Estimates, from a fitted model

Each compound, then its ML-estimated modulus of compression [GPa]
Ge2 O6 Pr1 Sr1, 112
Zn0.96Mg0.04GeP2, 79
Rb8Hf10Bi2O27, 117
dicesium selenide, 13.8
SbBi2O3, 64
Au1 B2 Ba1 Ni2, 106
W0.5Ru0.5, 311
GaSn2Br7, 13.5
Nb0.783Ta0.087B2, 286
tetragonal Fe4 La1 (P4/mbm, tetragonal), 89
As12 Ru4 Y1, 133
AgRhSe2 (R-3m), 79
orthorhombic K2 O8 P1 W1 Y1 (Ibca, orthorhombic), 51
gallium(III) hydride, 8.8
Ni2 Sr1, 83
AuZr, 141
La4ZrNi, 37.1
Ge2 O7 Pr2, 126
Ga1 O2 Rb1, 74
Eu1 Ir2, 174
tetragonal O4 Si1 Te1 (I41/a, tetragonal), 54
TiPPd, 168
cubic Sr1 V2 (Fd-3m, cubic), 59
Sr2GeO4, 88